Machine-learning estimates, not calculations

1. AlN, complex formed by a Ti substitutional on Al and an As substitutional on N (Ti_{Al}–As_{N}): surrogate DFT-HSE06 (remark: shallow levels aren't counted) (−/0) charge transition level below the CBM 0.84 eV
2. orthorhombic HfO2 (space group Pca2_1, no. 29), complex formed by interstitial N and a N substitutional on O (N_{i}–N_{O}): ML-predicted DFT-HSE06 E_bind (positive = bound) for (N_{O}–N_{i})^•••• formed from N_{O}^•• + N_{i}^•• 1.32 eV
3. 4H-SiC (space group P6_3mc, no. 186), complex formed by a Ge substitutional on C and an Al substitutional on Si (Ge_{C}–Al_{Si}): ML-predicted DFT-HSE06 (remark: shallow levels aren't counted) (0/+) charge transition level above the VBM 0.34 eV
4. quartz (SiO2) (space group P3_221, no. 154), complex formed by interstitial H and a Fe substitutional on Si (H_{i}–Fe_{Si}): ML-estimated DFT-HSE06 (remark: shallow levels aren't counted) (0/+) charge transition level above the VBM 0.88 eV